Please note that all values here are machine-learned estimates of the indicated method's results, not actual calculations or measurements. Some random noise has been added.

For the incremental interstitial binding energy for the complex formed when H at an interstitial site joins the vacancy-centred B2V cluster in Si (remark: all defects neutral), the ML-HSE06 value is 2.9 eV.
The short answer is that the ML-HSE06 incremental interstitial binding energy for the defect in germanium made by adding a single Hf interstitial to a complex of one vacancy and three C on adjoining lattice sites (remark: all defects neutral) is about 6.0 eV.
For the pairing energy (isolated neutral defects minus neutral pair, positive if bound) for the nearest-neighbour configuration of Se at a site normally held by Si and the Nb-on-Si substitution in SiGe, ordered as zinc blende (the real alloy is random), the ML-HSE06 value is 0.9 eV.
For an interstitial Hf atom bound to a vacant site bordered by two Te in substitutional positions in silicon, the ML-HSE06 interstitial trapping energy (energy before capture minus energy after, neutral charge states throughout) is about 2.2 eV.
For Hf at an interstitial site bound to a vacancy whose nearest neighbours include two As in Ge (Fd-3m), the ML-HSE06 incremental binding energy (separate cluster and interstitial minus the combined complex, all neutral) is about 3.4 eV.
Note on Ge with the Cr_Ge substitutional defect sitting right next to substitutional Ta: defect-pair binding energy (all species neutral, positive for attraction) with ML-HSE06 is 1.86 eV.
With ML-HSE06, the sequential binding energy (energy with which the preformed neutral cluster holds one further neutral interstitial) for an extra Mn atom between lattice sites added to the vacancy-dopant cluster Sn4V in Si is about 1.78 eV.
Our ML-HSE06 estimate of the interstitial trapping energy (energy before capture minus energy after, neutral charge states throughout) for interstitial Zn bound to the Bi4V cluster in silicon is 1.5 eV.
In the ML-HSE06 description of the C interstitial added to a complex of one vacancy and four Ga on adjoining lattice sites in silicon (remark: all defects neutral), the binding energy of the added interstitial is about 4.0 eV.
Q: What is the ML-HSE06 complex binding energy (sum of the two neutral formation energies minus that of the neutral pair) for the Ag_i defect in the first coordination shell of the Nb interstitial in Ge? A: 0.97 eV.
Within the ML-HSE06 approximation, the binding energy (cost of moving the two defects far apart, all species neutral) for substitutional vanadium on the Ge site as a nearest neighbour of one Fe atom in place of a host Si atom in SiGe, ordered as zinc blende (the real alloy is random) takes the value 3.2 eV.
